Surrogate-model predictions

surrogate HSE06 predicts that Ta migration by the interstitial mechanism in SnO2 (space group P42/mnm) (rutile, charge +4) has a migration barrier of 1.31 eV.
ML-HSE06 gives diffusion of interstitial Ca in GaSb (q=+2) a migration barrier of 1.3 eV.
surrogate r2SCAN gives B migration by the interstitial mechanism in Cu2O (space group Pn-3m) (cuprite, charge +3) a migration barrier of 0.86 eV.
ML-predicted HSE06 gives diffusion of interstitial La in zinc-blende ZnS (q=+3) a migration barrier of 1.41 eV.
surrogate r2SCAN gives diffusion of interstitial P in ZnSe (q=-1) a migration barrier of 0.93 eV.
surrogate r2SCAN predicts that diffusion of interstitial B in bulk 2H-WSe2 (q=-1) has a migration barrier of 1.33 eV.
ML-estimated r2SCAN gives vacancy-mediated Re diffusion on the In sublattice in bixbyite In2O3 (q=-2) a migration barrier of 2.84 eV.
surrogate r2SCAN gives Co migration by the interstitial mechanism in GaP (space group F-43m) (zinc-blende, charge +1) a migration barrier of 0.64 eV.
estimated HSE06 predicts that diffusion of interstitial Mo in rutile TiO2 (q=+4) has a migration barrier of 1.58 eV.
surrogate r2SCAN gives diffusion of interstitial As in rhombohedral YOF (q=+3) a migration barrier of 1.88 eV.
ML-estimated HSE06 gives diffusion of interstitial Cu in bixbyite Sc2O3 (q=+2) a migration barrier of 1.16 eV.
ML-predicted HSE06 gives vacancy-mediated F diffusion on the C sublattice in 3C-SiC (q=-1) a migration barrier of 3.98 eV.
ML-HSE06 gives diffusion of interstitial Co in orthorhombic YF3 (q=0) a migration barrier of 0.63 eV.
ML-estimated r2SCAN predicts that diffusion of interstitial Pt in Si (q=+2) has a migration barrier of 0.73 eV.
ML-predicted r2SCAN gives vacancy-mediated Ta diffusion on the Si sublattice in C54 TiSi2 a migration barrier of 1.62 eV.
ML-predicted r2SCAN gives vacancy-mediated Fe diffusion on the Al sublattice in AlN (q=-2) a migration barrier of 2.46 eV.